Note: every value here is a machine-learned estimate of the named method's result; none was calculated or measured. Some random noise has been added.

Turning to an interface between ZrGe and Si(111) containing Mg on the Si sublattice (remark: an idealized interface), the ML-predicted r2SCAN interface segregation energy (referenced to the dopant inside the semiconductor, negative if the best interface site attracts it) amounts to -3.3 eV.
For reference, the ML-predicted r2SCAN relaxed interfacial work of separation for Ru(0001) on B-ended HfB2(0001) (aluminium diboride structure) with 5.0e14 atoms/cm² of O where the two meet (remark: not checked against measurements) is 1.9 J/m2.
For reference, the ML-predicted HSE06 complex binding energy (sum of the two neutral formation energies minus that of the neutral pair) for the 1NN complex of Sn on the Ga sublattice with the Si-on-O substitution in Ga2O3 is 0.53 eV.
Going by ML-predicted r2SCAN+rVV10, the impurity-modified work of separation for a film of NiAl(110) on rock salt-type HfN(001) with F at 1/2 monolayer coverage at the interface (remark: this method has passed no lab check, and failed one on pairs that react) should be about 1.14 J/m2.
The interface segregation energy (lowest-energy interface site minus semiconductor bulk site) that ML-predicted r2SCAN assigns to an interface between TaIr3 and Si(001) containing Be on a host lattice site (remark: an idealized interface) is -2.40 eV.
